Within ML-DFT (r2SCAN), RbScCdIrCl10 [C2/c] is found to have an electronic part of the relative permittivity at the r²SCAN level of 3.81.